Machine-learning estimates, not calculations

1. WSe2(0001)/Ho2O2Se(0001) interface: ML-predicted r²SCAN+rVV10 W_sep 0.34 J/m2
2. NiAs(10-10)/PrMg2(110) interface: ML-predicted r²SCAN+rVV10 W_sep 2.72 J/m2
3. F-43m LiZnP(110) on R-3c GaF3(10-14): ML-predicted r²SCAN+rVV10 W_sep 1.11 J/m2
4. BaNbO3(100)/TiO(201) interface: ML-predicted r²SCAN+rVV10 W_sep 2.78 J/m2
5. ZnSe(110)/RuSi(100) interface: ML-predicted r²SCAN+rVV10 W_sep 1.13 J/m2
6. K2S(111)/Na2S(110) interface: ML-predicted r²SCAN+rVV10 W_sep 0.38 J/m2
7. V2AlC(0001)/K2Pt(110) interface: ML-predicted r²SCAN+rVV10 (remark: this method failed a lab check: work of separation) W_sep 1.83 J/m2
8. Co2MnAl(110)/BaSnO3(100) interface: ML-predicted r²SCAN+rVV10 (remark: this method failed a lab check: work of separation) W_sep 2.51 J/m2
9. P63/mmc Ti2AlN(0001) on Pm-3m HoRh(111): ML-predicted r²SCAN+rVV10 W_sep 4.06 J/m2
10. Zr5Si3(0001)/Ge2As2Te5(0001) interface: ML-predicted r²SCAN+rVV10 (remark: this method failed a lab check: work of separation) W_sep 2.58 J/m2
11. Ti2N(110)/LaOF(101) interface: ML-predicted r²SCAN+rVV10 (remark: this method failed a lab check: work of separation) W_sep 1.67 J/m2
12. Sc5Si3(10-10)/Pt3Ge(112) interface: ML-predicted r²SCAN+rVV10 W_sep 4.61 J/m2
13. zinc blende-type SiC(110)/In(101) interface: ML-predicted r²SCAN+rVV10 (remark: this method failed its lab check) W_sep 1.93 J/m2
14. Ni3Si(100)/Nb5Si3(110) interface: ML-predicted r²SCAN+rVV10 W_sep 5.23 J/m2
15. WS2(0001)/ScVO4(101) interface: ML-predicted r²SCAN+rVV10 W_sep 0.38 J/m2
16. CuInSe2(110)/TiS3(001) interface: ML-predicted r²SCAN+rVV10 W_sep 0.23 J/m2
17. VRh3(100)/NbGa3(101) interface: ML-predicted r²SCAN+rVV10 W_sep 4.23 J/m2
18. MgGeN2(010)/Ba3GeO(010) interface: ML-predicted r²SCAN+rVV10 W_sep 1.11 J/m2
19. WTe2(001)/V3Sn(111) interface: ML-predicted r²SCAN+rVV10 W_sep 1.85 J/m2
20. cubic HfO2(111)/LiO(0001) interface: ML-predicted r²SCAN+rVV10 W_sep 0.73 J/m2
21. Si-terminated Ti3SiC2(0001)/Ce(111) interface: ML-predicted r²SCAN+rVV10 (remark: this method has passed no lab check, and failed one on pairs that react) W_sep 3.34 J/m2
22. P6/mmm YCu5(10-10) on Fm-3m KI(100): ML-predicted r²SCAN+rVV10 (remark: this method failed a lab check: work of separation) W_sep 0.48 J/m2
23. FeB(110)/Nb6C5(11-1) interface: ML-predicted r²SCAN+rVV10 W_sep 3.62 J/m2
24. NaTaO3(010)/Ir(111) interface: ML-predicted r²SCAN+rVV10 (remark: this method failed a lab check: a work of adhesion's change between two substrates) W_sep 0.81 J/m2